{"compound": "stack with a mixed oxide of barium (50%) and neodymium (50%) between amorphous SiO2 and amorphous HfO2", "method": "ML-r2SCAN meta-GGA", "remark": "a learned potential made the glass; this method failed a lab check; the HfO2 is largely crystalline", "ΔVth [V]": -1.039}
{"compound": "rhombohedral ordered MgSe0.75S0.25", "space_group": "R3m, #160", "system": "Se_i diffusion, ion charge: 1, path: the easiest", "method": "ML-r2SCAN+rVV10 on a learned potential's paths", "migration energy ΔEm [eV]": 0.45}
{"compound": "Pm-3m NiAl(110) on P63/mmc YSF(10-10)", "method": "ML-r2SCAN+rVV10 with HSE06 band edges", "remark": "this method failed a lab check", "Schottky barrier to the conduction band [eV]": 0.75}
{"compound": "potassium fluoride (100)/Sm2O2Te(101) junction, coincidence cell 2", "method": "ML-r2SCAN+rVV10 with HSE06 band edges", "remark": "4f levels left out", "valence band offset ΔEv (positive if lower in Sm2O2Te) [eV]": -5.59}